Machine-learning estimates for materials that may not exist:

Q: What does ML-r²SCAN+rVV10 and r²SCAN give for PbCu2Hf3Lu8Se22 [I-42m, #121]?
A: The elastic tensor component C44 is 20.7 GPa.

Q: What does ML-r²SCAN give for Os3Mn [P63/mmc, #194]?
A: The elastic tensor component C44 is 182.3 GPa.

Q: What does ML-r²SCAN give for Ru2Ho2Si [Cmmm, #65]?
A: The elastic tensor component C44 is 37.5 GPa.

Task: estimate the ML-r²SCAN result for Ti4RhGe [Pmn21].
Answer: elastic tensor component C44 48.8 GPa

Q: What does ML-r²SCAN give for Ce5Si2Sn3Pd5 [C2/m, #12]?
A: The elastic tensor component C44 is 37.5 GPa.

Task: estimate the ML-r²SCAN result for Pd2Mo3Ga7Zr3Mg2 [Cm, #8].
Answer: elastic tensor component C44 79.0 GPa

Q: What does ML-r²SCAN give for Al3Co [Im-3, #204]?
A: The elastic tensor component C44 is 83.4 GPa.

Task: estimate the ML-r²SCAN result for In4RuPd [P4/mmm, #123].
Answer: elastic tensor component C44 46.0 GPa

Q: What does ML-r²SCAN give for AuPd2Ta [Pmmm, #47]?
A: The elastic tensor component C44 is 86.1 GPa.

Task: estimate the ML-r²SCAN result for PdCo2U2 [P4/mbm, #127].
Answer: elastic tensor component C44 35.3 GPa

Task: estimate the ML-r²SCAN result for AuIrNbF9 [Pnnm, #58].
Answer: elastic tensor component C44 8.5 GPa

Q: What does ML-r²SCAN give for CaZrC4 [C2/m]?
A: The elastic tensor component C44 is 42.0 GPa.

Q: What does ML-r²SCAN give for AlAuK2F6 [C2/m, #12]?
A: The elastic tensor component C44 is 12.7 GPa.

Q: What does ML-r²SCAN give for Li12Sc3Pb4 [I4/mmm]?
A: The elastic tensor component C44 is 32.5 GPa.

Task: estimate the ML-r²SCAN result for CaZrF6 [P21/c].
Answer: elastic tensor component C44 21.7 GPa

Task: estimate the ML-r²SCAN result for AlRhEr [Pnma, #62].
Answer: elastic tensor component C44 57.5 GPa

Q: What does ML-r²SCAN give for Al3Er [Pnma, #62]?
A: The elastic tensor component C44 is 66.2 GPa.

Task: estimate the ML-r²SCAN result for ZnCuSc4 [P4/mmm, #123].
Answer: elastic tensor component C44 56.2 GPa

Q: What does ML-r²SCAN give for Pd2TeGe4 [C2/m, #12]?
A: The elastic tensor component C44 is 39.3 GPa.

Task: estimate the ML-r²SCAN result for Zr3ZnAl3 [C2/m].
Answer: elastic tensor component C44 86.3 GPa

Q: What does ML-r²SCAN give for Hf4Mg14Al2Ag3Pt [P4/nmm]?
A: The elastic tensor component C44 is 56.8 GPa.

Q: What does ML-r²SCAN give for Ag4In3Zn2Ca3 [P-31m, #162]?
A: The elastic tensor component C44 is 19.6 GPa.

Task: estimate the ML-r²SCAN+rVV10 result for RuCr7Ta4O24 [Pmmn, #59].
Answer: elastic tensor component C44 111.8 GPa

Q: What does ML-r²SCAN give for Zn4Sr [Cmcm, #63]?
A: The elastic tensor component C44 is 25.1 GPa.